Machine-learning estimates, not calculations

| formula | symmetry | system | method | remark | transition level above valence band (-3/-4) [eV] |
|---|---|---|---|---|---|
| HfO2 (hafnium(IV) oxide) | Pca21 | W_{Hf}–Zr_{Hf} center | ML-predicted HSE06 | shallow levels aren't counted | 5.4 |